- Ti5Ga4S [R-3m]: ML-DFT (r2SCAN) room-temperature resistivity 54 uOhm cm
- Rb2Mo(O2)4 [P21/c]: ML-GW (G0W0 from r2SCAN) predicted band gap E_g 5.01 eV
- (10-1)-oriented NbV5Bi3 surface [C2/m]: ML-DFT (r2SCAN) WF 4.14 eV
- AlRuGa [P4/ncc], neutral Ga-site vacancy, gallium-rich environment: ML-DFT (r2SCAN) energy of formation 1.91 eV
- SrCaCl2F2 [Pna21]: ML-DFT (r2SCAN) static k value 8.8
- (12-1)-oriented Be2VPO7 surface [P-1]: ML-DFT (r2SCAN) E_surf 0.59 J m-2
- LaScO3/BaSn0.5Zr0.5O3 heterojunction on PrScO3(001): an ML model of a dielectric-dependent hybrid+SOC (remark: this method failed a lab check) valence-band edge of the first layer above that of the second layer 0.58 eV
- (001)-oriented C5H5MnN5O3 surface [P-1], from the bulk band edges: ML-r2SCAN+rVV10 ionization energy 4.94 eV
- LiSrBiS3 [P21/m], 300 K: ML-DFT (r2SCAN) isotopically pure lattice thermal conductivity 1.56 W/m-K
- (310)-oriented Hf4LaP5 surface [I4/m]: ML-RPBE RPBE ΔE_ads(*H) 0.21 eV
- amorphous SiO2/HfO2 with an oxide layer of 75% Dy and 25% Zr: ML-DFT (r2SCAN) (remark: a learned potential made the glass; this method failed a lab check; the HfO2 is largely crystalline) ΔV_th -0.311 V
- CdSiAg2Te2Se2 [P-1], In substituting for Cd: ML-hybrid DFT (HSE06) (remark: further charges may be stable) (0/−1) level relative to the valence band maximum 1.21 eV